Estimated by a model fitted to DFT

| crystal | symmetry | case | theory | remark | result |
|---|---|---|---|---|---|
| alpha-quartz GeO2 | P3121 | Mg_Ge-S_O pair | estimated HSE06 | shallow levels aren't counted | 0/-1 level, VBM-referenced 3.73 eV |
| zinc-blende GaAs | F-43m | W occupying one Ga site with Cu on the Ga sublattice as its nearest neighbour | ML-predicted HSE06 | shallow levels aren't counted | ε(+1/0) − E_V 0.7 eV |
| β-Si3N4 | - | Ag_Si-Ga_Si complex | ML-predicted HSE06 | shallow levels aren't counted | transition level for -1/-2 relative to the VBM 1.54 eV |
| diamond cubic Si | - | Ag on Si's site next to interstitial O | ML-estimated HSE06 | shallow levels aren't counted | +1/0 thermodynamic level (from VBM) 0.3 eV |
| m-ZrO2 | - | Fe_i-O_i complex | estimated HSE06 | shallow levels aren't counted | +3/+2 level relative to the VBM 1.54 eV |
| ZnTe | F-43m | single Ni interstitial adjacent to one Si atom in place of a host Zn atom | ML-estimated HSE06 | shallow levels aren't counted | +2/0 level relative to the VBM 1.1 eV |
| ferroelectric orthorhombic HfO2 | - | C on Hf's site next to W on Hf's site | ML-estimated HSE06 | shallow levels aren't counted | E(0/-1) − E_VBM 4.15 eV |
| alpha-Al2O3 | R-3c | substitutional Na on the Al site with Cl at a site normally held by O as its nearest neighbour | estimated HSE06 | shallow levels aren't counted | transition level above valence band (+1/0) 1.14 eV |
| zircon, ZrSiO4 | - | Zn-on-Si substitution next to the Y-on-Zr substitution | estimated HSE06 | shallow levels aren't counted | transition level above valence band (-2/-3) 2.13 eV |
| wurtzite GaN | P63mc | Be_i-Ga_i complex | ML-estimated HSE06 | shallow levels aren't counted | transition level for +2/+1 relative to the VBM 2.59 eV |
| tetragonal SrTiO3 | - | complex of tellurium in place of one oxygen atom and interstitial sodium | surrogate HSE06 | shallow levels aren't counted | energy of the +7/+5 transition above the valence band top 0.73 eV |
| diamond | - | F_i defect next to S occupying one C site | ML-predicted HSE06 | shallow levels aren't counted | +1/0 ionization level above the VBM 3.38 eV |